Surrogate-model predictions

Within estimated HSE06, interstitial F next to a Li_i interstitial in baddeleyite-type HfO2 (remark: shallow levels aren't counted) is found to have an energy of the 0/-2 transition above the valence band top of 5.68 eV. Within ML-estimated HSE06, As on Ga's site next to Mg on Ga's site in wurtzite GaN (space group P63mc) is found to have an energy lowering upon pairing, As_Ga(+2) + Mg_Ga(-1) → As_Ga–Mg_Ga(+1) of 1.03 eV. Within surrogate HSE06, a nearest-neighbor pair of O substituting for C and Cr substituting for Si in 4H-SiC (space group P63mc) is found to have an equilibrium binding energy at the valence band's top of 0.38 eV. Within surrogate HSE06, a nearest-neighbor pair of a C interstitial and a missing O atom in θ-Al2O3 (remark: shallow levels aren't counted) is found to have a thermodynamic charge transition level (+2/+1) from the valence band of 2.77 eV.